Calculated results with some random noise added

ferroelectric orthorhombic HfO2, F substituting for O complexed with La substituting for Hf (F_O–La_Hf) | approximate hybrid DFT (HSE06) | binding energy for (F_O-La_Hf)^{+1} formed from F_O^{+1} + La_Hf^{0} (positive means attraction) 0.24 eV